Learned estimates of DFT results for real and hypothetical materials (not first-principles results):

monoclinic (PH$_{4}$)$_{3}$Cu$_{4}$F$_{11}$ in #5 by ML-r²SCAN+U => net magnetic moment μ 0.001 μB/atom
Nb8Si2W7 in R-3m by ML-r²SCAN => net magnetic moment μ 0.000 μB/atom
Cu2MoO3 in P212121 by ML-r²SCAN => net magnetic moment μ 0.001 μB/atom
orthorhombic In$_{3}$Te$_{8}$PtW$_{3}$ in #44 by ML-r²SCAN+rVV10 => net magnetic moment μ 0.000 μB/atom
tetragonal SrAs$_{2}$ in #92 by ML-r²SCANh => net magnetic moment μ 0.000 μB/atom
orthorhombic GdTa$_{3}$Ir$_{4}$O$_{15}$ in #74 by ML-r²SCAN => net magnetic moment μ 0.050 μB/atom
Lu2Ti2Ni6Os3O19 in P21 by ML-r²SCAN => net magnetic moment μ 0.002 μB/atom
CoMn2S3 in Imm2 by ML-r²SCAN => net magnetic moment μ 0.007 μB/atom